| Formula | Space group | Case | Functional | Remark | Result |
|---|---|---|---|---|---|
| Mg2CdZnS4 | I-42m | Cu on the Zn site, in the growth limit that most favours this defect | ML-r2SCAN with HSE06 band edges | further charges may be stable | formation energy with Fermi level in mid gap 0.4 eV |
| Os4GeSi7 | Cc | S on Ge's site, in the growth that favours it most | ML-r2SCAN+rVV10 with HSE06 band edges | further charges may be stable | formation energy with Fermi level in mid gap 1.6 eV |
| Al6CdGa2Hg3Se8 | P1 | As on the Se site | an ML model of the study of a defect (r2SCAN+rVV10, against HSE06's band edges) | further charges may be stable | defect's formation energy in mid-gap, under the growth that favours it 0.5 eV |
| HgGaAlGeAs4 | P-421m | C on As's site, in the growth that favours it most | ML-r2SCAN with HSE06 band edges | further charges may be stable | formation energy with Fermi level in mid gap 2.5 eV |
| GaAl2P3 | Cc | Mg on the Al site | an ML model of the study of a defect (r2SCAN, against HSE06's band edges) | further charges may be stable | defect's formation energy in mid-gap, under the growth that favours it 0.7 eV |
| Cd3ZnS4 | P-43m | Mg on the Zn site, in the growth limit that most favours this defect | ML-r2SCAN with HSE06 band edges | further charges may be stable | formation energy with Fermi level in mid gap 0.0 eV |
| Na2Mn2TiS6 | C2/m | Mg on the Na site, in the growth limit that most favours this defect | ML-r2SCAN with HSE06 band edges | further charges may be stable | formation energy with Fermi level in mid gap 0.1 eV |
| Au2(SeO3)2(SeO4) | Cmc2_1 | As on the Se site | an ML model of the study of a defect (r2SCAN+rVV10, against HSE06's band edges) | further charges may be stable | defect's formation energy in mid-gap, under the growth that favours it 1.6 eV |
| TlCuPuS3 | Cmcm | Hg on the Tl site | an ML model of the study of a defect (r2SCAN+rVV10, against HSE06's band edges, with one trapped carrier's self-interaction removed) | further charges may be stable | defect's formation energy in mid-gap, under the growth that favours it 0.8 eV |
| LaSi2P6 | Cmc21 | interstitial H, in the growth that favours it most | ML-r2SCAN with HSE06 band edges | further charges may be stable | formation energy with Fermi level in mid gap 1.1 eV |
| Mg2Zn2Te3Se | C2 | Te vacancy, in the growth that favours it most | ML-r2SCAN+rVV10 with HSE06 band edges | further charges may be stable | formation energy with Fermi level in mid gap 2.6 eV |
| MgCaTe2 | Pmc21 | interstitial Ca, in the growth that favours it most | ML-r2SCAN+rVV10 with HSE06 band edges | further charges may be stable | formation energy with Fermi level in mid gap 0.7 eV |